Machine-learning estimates for possibly hypothetical materials (not simulated directly):

When an Al-on-C substitution in LiB13C2 (No. 74) is calculated with ML-HSE (remark: further charges may be stable), the (0/1-) level relative to the valence band maximum is 2.2 eV.
When an O-site vacancy in Mg2Ge3O8 (No. 12) is calculated with ML-r2SCAN with HSE06 band edges (remark: further charges may be stable), the (0/1-) level relative to the valence band maximum is 5.1 eV.